Approximate values from a learned model for known or invented materials

With ML-DFT-r2SCAN, we obtain for Zr8Se2N (space group P-3m1) an ω_p of 2.6 eV.